Predictions of a model fitted to DFT for possibly hypothetical materials (not calculations):

Within ML-HSE, H at an interstitial site in Sr2CuO2Br in No. 166 (remark: further charges may be stable) is found to have an ε(0/−) − Ev of 2.75 eV.
Within ML-r²SCAN, the (001) surface plane of Pd5Si in No. 65 is found to have a surface formation energy of 1.60 J m-2.